Estimated by a model fitted to DFT

## α-Al2O3 (space group R-3c), Zr on Al's site next to interstitial Mn
ML-predicted HSE06 results
binding energy E_b (isolated defects minus complex) for Zr_Al^1+ + Mn_i^0 -> (Zr_Al–Mn_i)^1+: 0.84 eV

## monoclinic HfO2 (space group P21/c), interstitial Li next to interstitial N
ML-HSE06 results
binding energy E_b (isolated defects minus complex) for Li_i^1+ + N_i^1+ -> (Li_i–N_i)^2+: 0.04 eV